Hf(0001)/SiC(110) (zinc blende type) by ML-r2SCAN+rVV10 (remark: this method failed a lab check) → work of separation 4.2 J/m²